Estimates for ideal, clean interfaces

ML-predicted r2SCAN+rVV10 run on Fm-3m K2SnCl6(110) on P42/mnm RuIn3(101) finished: work of separation = 0.9 J/m²
ML-predicted r2SCAN+rVV10 run on LaPd₃(110) on a fcc Co(111) substrate finished: work of separation = 3.01 J/m²